At the ML-r2SCAN meta-GGA level, Mn2Al3Si (Fd-3m) shows a modulus of rigidity (G) of 79 GPa. At the ML-r2SCAN meta-GGA level, a (11-22)-oriented surface of Ta₂Rh₃Ga (P6₃/mmc) shows a workfunction of 4.42 eV. At the ML-r2SCAN+rVV10 with HSE06 band edges level, tetragonal MgF₂ (110) on a tetragonal AgYTe₂ (100) substrate shows a valence band offset (MgF₂ relative to AgYTe₂) of -6.18 eV. At the ML-r2SCAN meta-GGA level, a (110)-oriented surface of MgZnGeO₄ (P4₁22) shows a specific surface energy of 1.35 J m-2. According to ML-r2SCAN meta-GGA, HoFeGe (Cmmm) has a modulus of rigidity (G) of 55 GPa. According to an ML model of a dielectric-dependent hybrid with spin–orbit coupling, the AgNbO₃/KTaO₃ heterojunction grown on GdScO₃(001) (remark: this method failed a lab check) has a valence band offset (AgNbO₃ relative to KTaO₃) of 0.90 eV. At the ML-r2SCANh level, La2Sb3Ir3O12 (P3m1) (remark: without LO-TO splitting) shows a top zone-centre optical mode of 725 1/cm. According to ML-r2SCAN+rVV10 with HSE06 band edges, tetragonal ZnF₂ (100) on a tetragonal MgF₂ (101) substrate has a valence band offset (ZnF₂ relative to MgF₂) of 0.81 eV. At the ML-r2SCAN meta-GGA level, YZnSi (P2₁3) shows an intraband plasma frequency of 3.00 eV. At the ML-r2SCAN with HSE06 band edges level, La on Ca's site in SrCa3Ge2 (Pmc21) (in the growth that favours it most) (remark: further charges may be stable) shows a formation energy with the Fermi level at midgap of 0.00 eV. At the ML-r2SCAN+rVV10 with HSE06 band edges level, PdTe₂/WSi₂N₄ monolayer (remark: this method failed a lab check) shows a barrier height Φ_Bn of 1.73 eV. At the ML-r2SCAN+rVV10 level, CsGe₂N₄F₇ (2L) (remark: this method failed a lab check) shows an ideal work of separation of 0.260 J m-2.